Machine-learning estimates for real and hypothetical materials (not simulated directly)

Calculations on Cu and Mn on each other's sites in MnCu2GeSbS5 [Cm] (charge: 0) with ML-DFT (r2SCAN) yield an energy cost of swapping two nearby atoms of 0.1 eV.
Calculations on AgTa<sub>4</sub>CN<sub>4</sub> [C2] with ML-DFT (r2SCAN) yield a predicted energy band gap of 0.0 eV.
Calculations on GaAg [P4/nmm] with ML-PBEsol+SOC yield an electrical resistivity at 300 K of 9 μΩ cm.
Calculations on TiAl(101) on MgCO3(10−14) (calcite structure) with ML-r²SCAN+rVV10 (remark: this method failed a lab check) yield a reversible work per unit area to separate the interface into two free surfaces of 0.6 J m⁻².
With ML-r²SCAN with hybrid band edges, we obtain for 4H-SiC covered by amorphous Mg<sub>0.9</sub>Y<sub>0.1</sub>O<sub>1.05</sub> (remark: a learned potential made the glass; this method failed a lab check) a ΔE<sub>c</sub> (Mg<sub>0.9</sub>Y<sub>0.1</sub>O<sub>1.05</sub> relative to 4H-SiC) of -0.2 eV.
Calculations on Cd<sub>2</sub>LaKTe<sub>2</sub>S<sub>2</sub> [P-3m1] with ML-r²SCAN+rVV10 yield an effective mass of electrons of 0.3 m₀.
Calculations on C<sub>13</sub>H<sub>13</sub>Cl<sub>2</sub>IN<sub>2</sub> [P-1] with ML-r²SCAN+rVV10 yield an effective mass of electrons of 6 m₀.
With ML-DFT (r2SCAN), we obtain for Ag<sub>3</sub>Mg<sub>3</sub>Sc<sub>4</sub> [P4mm] a ΔH<sub>f</sub> of -0.2 eV atom⁻¹.
Calculations on amorphous Si<sub>0.42</sub>Y<sub>0.41</sub>Mg<sub>0.17</sub>O<sub>x</sub> with ML-DFT (r2SCAN) (remark: a learned potential made the glass) yield a formation energy of -3.3 eV atom⁻¹.
With ML-r²SCAN+rVV10, we obtain for ML Sb<sub>2</sub>Te<sub>3</sub> supported on ZrSiTe a work of adhesion W<sub>adh</sub> for rigid separation of 0.3 J m⁻².
With ML-DFT (r2SCAN), we obtain for Mo<sub>4</sub>Li<sub>2</sub>O<sub>13</sub> [P-1] an effective hole mass of 6 m₀.
Calculations on ML WS<sub>2</sub> covered by amorphous Al<sub>2</sub>Mg<sub>2</sub>O<sub>5</sub> with ML-r²SCAN with hybrid band edges (remark: a learned potential made the glass; this method failed a lab check) yield a ΔE<sub>c</sub> (Al<sub>2</sub>Mg<sub>2</sub>O<sub>5</sub> relative to WS<sub>2</sub>) of 2.5 eV.
Calculations on Pt<sub>3</sub>Os on amorphous ZrO<sub>2</sub>, with 7 interfacial O atoms per nm² with ML-DFT (r2SCAN) (remark: a learned potential made the glass; this method failed a lab check) yield an effective work function of 5.9 eV.
With an ML model of a learned potential, we obtain for amorphous As18Si18Te64 a density ρ of 4.8 g/cc.
Calculations on ML WSSe (Se side down) supported on Pd (100) with ML-r²SCAN+rVV10 with HSE06 band edges (remark: this method failed a lab check) yield an n-type SBH of 1.2 eV.
With ML-r²SCAN+U, we obtain for WLa<sub>2</sub>S<sub>6</sub> [P2<sub>1</sub>2<sub>1</sub>2<sub>1</sub>] a bulk modulus of 60 GPa.
Calculations on Nb5Si4 [Pnma] with ML-DFT (r2SCAN) yield a bulk modulus of 194 GPa.
Calculations on BaK<sub>6</sub>Se<sub>16</sub> [C2/m] with ML-r²SCAN+rVV10 yield an effective mass of electrons of 0.6 m₀.
With ML-r²SCAN+rVV10, we obtain for the (10-1) surface of C12H16N6NiO2S2 [P-1] an ionization energy of 4.9 eV.
With ML-DD-RSH-CAM, we obtain for Li on In's site in InAlP2 [P3m1] (remark: further charges may be stable) a (-1/0) level relative to the valence band maximum of 0.3 eV.
Calculations on BaLa2O4 [Cmcm] with ML-DFT (r2SCAN) yield an electronic part of the relative permittivity (ε<sub>el</sub>) of 4.1.
Calculations on the neutral point defect V<sub>Al</sub> in AlCa<sub>3</sub> [P6<sub>3</sub>/m] (Al-rich) with ML-DFT (r2SCAN) yield a defect formation energy of 1.3 eV.
Calculations on the point defect V<sub>As</sub> in Sn<sub>2</sub>Zn<sub>2</sub>PAs<sub>3</sub> [P-1] (in the growth that favours it most) with ML-r²SCAN with HSE06 band edges (remark: further charges may be stable) yield a defect formation energy at mid-gap of 1.4 eV.
With ML-r²SCAN and r²SCAN+rVV10, we obtain for AlBiO3 [Immm] a low-frequency dielectric constant of 48.